# Learned estimates of DFT results for known or invented materials (not calculations)

When a neutral O vacancy in RbGaAs2O7 (P-1) (O-rich) is calculated with ML-DFT-r2SCAN, the formation energy E_f is 2.07 eV.
We ran ML-r2SCANh on Cs2Sr(CO3)2 (R-3m) and found that its formation enthalpy is -2.17 eV/atom.
When amorphous Si64Cu36 oxide is calculated with ML-DFT-r2SCAN (remark: a learned potential made the glass), the DC dielectric constant is 5.59.
We ran ML-r2SCAN+rVV10 with HSE06 band edges on F at the Te position in KCuTe (#62) (remark: further charges may be stable) and found that its (+1/0) defect level above the top of the valence band is 0.95 eV.
We ran ML-DFT-r2SCAN on KMo2O5 (P-1) and found that its plasma energy is 1.56 eV.
When glassy 58.7Ga₂O₃·25.4ZnO·15.9GeO₂ is calculated with ML-DFT-r2SCAN (remark: a learned potential made the glass), the DC dielectric constant is 11.2.
When the (010) surface of LuSn7O16 (Immm) is calculated with ML-DFT-r2SCAN, the E_surf is 1.14 J m⁻².
When C₁₅H₁₅F₃N₂O₂S (#2) is calculated with ML-r2SCAN and HSE06, the ε(0) is 3.69.
We ran ML-DFT-r2SCAN on Ca₂Si₂AsP₃ (#5) and found that its ε(0) is 16.6.
We ran ML-DFT-r2SCAN on Zr3Ti8NbN10 (C2/m) and found that its shear modulus of elasticity is 152 GPa.
When the junction between BaZr₀.₂₅Ti₀.₇₅O₃ and Ba₀.₅Pb₀.₅SnO₃ on NdScO₃(001) is calculated with an ML model of a dielectric-dependent hybrid with spin–orbit coupling (remark: this method failed a lab check), the conduction band discontinuity ΔE_c (positive if higher in Ba₀.₅Pb₀.₅SnO₃) is -0.27 eV.
When Ca₄Y₃In₃SO₁₆ (#82) is calculated with ML-DFT-r2SCAN, the valence-band hole effective mass is 4.9 mₑ.